Predictions of a model fitted to DFT for known or invented materials (not calculations):

We ran ML-r²SCAN on SrNb2Pb6O12 in I-4 and found that its hole polaron mass is 3.19 m_e.